Machine-learning estimates, not calculations

ZnO, P substituting O and migrating via a O vacancy in charge state +1, wurtzite / ML-HSE06 / diffusion barrier: 2.07 eV
BAs, Ta_B-V_B pair in charge state -1, zinc-blende / estimated HSE06 / rate-limiting migration barrier: 3.89 eV
HfO2 (Pca21), N(i)(-3), polar orthorhombic / ML-r2SCAN / kinetic barrier to long-range diffusion: 1.25 eV
Ge (Fd-3m), migration of interstitial Ta, diamond-cubic, charge -1 / ML-estimated r2SCAN / energy barrier for diffusion (excluding formation): 1.64 eV